MoRh3 deposited on N-terminated diamond(001) by ML-r2SCAN with HSE06 band edges (remark: this method failed a lab check) -> electron barrier height 3.2 eV